glassy La0.85Y0.1Ba0.05O1.475; ML-r2SCAN+rVV10 (remark: a learned potential made the glass); density 6.0 g/cm^3
glassy In0.53Ga0.44Sn0.03O1.515; ML-r2SCAN+rVV10 (remark: a learned potential made the glass); density 6.2 g/cm^3
glassy ZnO/Al2O3-doped SnO2 (13.8 mol% ZnO and 6.4 mol% Al2O3); ML-r2SCAN+rVV10 (remark: a learned potential made the glass); density 6.2 g/cm^3
glassy Si0.42Al0.29La0.22B0.07OxNy (N/(N+O) = 0.32); ML-r2SCAN+rVV10 (remark: a learned potential made the glass); density 3.8 g/cm^3